# Neural-network predictions

ML-r²SCAN+rVV10 with HSE06 band edges run on monolayer ZrS3 on a graphite electrode (remark: this method failed a lab check) finished: electron Schottky barrier = 0.16 eV